Machine-learning estimates for real and hypothetical materials (not first-principles results).

Q: What does ML-HSE06 + SOC give for the junction between Zn$_{0.875}$Mg$_{0.125}$Se$_{0.9375}$Te$_{0.0625}$ and MgSe$_{0.5625}$S$_{0.4375}$, (001) orientation, at the in-plane lattice constant of GaAs (remark: this method failed a lab check)?
A: The barrier height for electrons going from Zn$_{0.875}$Mg$_{0.125}$Se$_{0.9375}$Te$_{0.0625}$ to MgS$_{0.4375}$Se$_{0.5625}$ is 0.42 eV.

Task: estimate the ML-HSE06 + SOC result for ZnS0.3125Se0.1875Te0.5/Al0.75Ga0.25As on In0.125Ga0.875As(110) (remark: this method failed a lab check).
Answer: barrier height for electrons going from ZnS$_{0.3125}$Se$_{0.1875}$Te$_{0.5}$ to Al$_{0.75}$Ga$_{0.25}$As 0.02 eV

Task: estimate the ML-HSE06 + SOC result for the junction between Ga$_{0.9375}$In$_{0.0625}$As and InP, (001) orientation, at the in-plane lattice constant of GaAs (remark: this method failed a lab check).
Answer: barrier height for electrons going from In$_{0.0625}$Ga$_{0.9375}$As to InP -0.06 eV

Q: What does ML-HSE06 + SOC give for the junction between ZnSe and Ga$_{0.25}$In$_{0.75}$As, (001) orientation, at the in-plane lattice constant of CdS$_{0.5}$Te$_{0.5}$ (remark: this method failed a lab check)?
A: The barrier height for electrons going from ZnSe to In$_{0.75}$Ga$_{0.25}$As is -0.68 eV.

Task: estimate the ML-HSE06 + SOC result for the junction between Cd$_{0.5625}$Zn$_{0.4375}$Se and Al$_{0.5}$In$_{0.5}$As, (001) orientation, at the in-plane lattice constant of GaSb (remark: this method failed a lab check).
Answer: barrier height for electrons going from Zn$_{0.4375}$Cd$_{0.5625}$Se to In$_{0.5}$Al$_{0.5}$As 0.20 eV

Q: What does ML-HSE06 + SOC give for the junction between GaSb and Ga$_{0.25}$Al$_{0.75}$Sb, (001) orientation, at the in-plane lattice constant of GaAs (remark: this method failed a lab check)?
A: The barrier height for electrons going from GaSb to Al$_{0.75}$Ga$_{0.25}$Sb is -0.20 eV.

Task: estimate the ML-HSE06 + SOC result for Al0.5625Ga0.4375As/InP on GaAs(110) (remark: this method failed a lab check).
Answer: barrier height for electrons going from Al$_{0.5625}$Ga$_{0.4375}$As to InP -0.47 eV

Q: What does ML-HSE06 + SOC give for AlAs/GaAs0.6875P0.3125 on Si(001) (remark: this method failed a lab check)?
A: The barrier height for electrons going from AlAs to GaAs$_{0.6875}$P$_{0.3125}$ is 0.34 eV.

Task: estimate the ML-HSE06 + SOC result for the junction between InP and Mg$_{0.75}$Hg$_{0.25}$S, (110) orientation, at the in-plane lattice constant of GaSb (remark: this method failed a lab check).
Answer: barrier height for electrons going from InP to Hg$_{0.25}$Mg$_{0.75}$S 0.25 eV

Q: What does ML-HSE06 + SOC give for the junction between Ga$_{0.875}$Al$_{0.125}$As and In$_{0.1875}$Al$_{0.625}$Ga$_{0.1875}$P, (001) orientation, at the in-plane lattice constant of Al$_{0.8125}$Ga$_{0.1875}$As (remark: this method failed a lab check)?
A: The barrier height for electrons going from Al$_{0.125}$Ga$_{0.875}$As to In$_{0.1875}$Al$_{0.625}$Ga$_{0.1875}$P is -0.12 eV.

Task: estimate the ML-HSE06 + SOC result for InAs/In0.125Al0.75Ga0.125As0.625Sb0.375 on InP(001) (remark: this method failed a lab check).
Answer: barrier height for electrons going from InAs to In$_{0.125}$Al$_{0.75}$Ga$_{0.125}$As$_{0.625}$Sb$_{0.375}$ 1.16 eV

Q: What does ML-HSE06 + SOC give for the junction between Sn$_{0.125}$Ge$_{0.875}$ and Ge$_{0.21875}$Si$_{0.78125}$, (001) orientation, at the in-plane lattice constant of Si (remark: this method failed a lab check)?
A: The barrier height for electrons going from Ge$_{0.875}$Sn$_{0.125}$ to Si$_{0.78125}$Ge$_{0.21875}$ is -0.19 eV.

Q: What does ML-HSE06 + SOC give for the junction between Ga$_{0.5625}$Al$_{0.4375}$N and In$_{0.3125}$Al$_{0.1875}$Ga$_{0.5}$N, (0001) orientation, at the in-plane lattice constant of Al$_{0.3125}$Ga$_{0.6875}$N (remark: this method failed a lab check)?
A: The barrier height for electrons going from Al$_{0.4375}$Ga$_{0.5625}$N to In$_{0.3125}$Al$_{0.1875}$Ga$_{0.5}$N is -1.15 eV.

Task: estimate the ML-HSE06 + SOC result for In0.375Al0.1875Ga0.4375As/CdS0.125Se0.875 on InP(001) (remark: this method failed a lab check).
Answer: barrier height for electrons going from In$_{0.375}$Al$_{0.1875}$Ga$_{0.4375}$As to CdS$_{0.125}$Se$_{0.875}$ -0.30 eV

Q: What does ML-HSE06 + SOC give for In0.9375Al0.0625P/In0.5Al0.5As0.25P0.75 on InAs0.75P0.25(001) (remark: this method failed a lab check)?
A: The barrier height for electrons going from In$_{0.9375}$Al$_{0.0625}$P to In$_{0.5}$Al$_{0.5}$As$_{0.25}$P$_{0.75}$ is 0.33 eV.

Task: estimate the ML-HSE06 + SOC result for the junction between ZnSe$_{0.5625}$S$_{0.4375}$ and ZnTe, (110) orientation, at the in-plane lattice constant of ZnSe$_{0.8125}$Te$_{0.1875}$ (remark: this method failed a lab check).
Answer: barrier height for electrons going from ZnS$_{0.4375}$Se$_{0.5625}$ to ZnTe 0.76 eV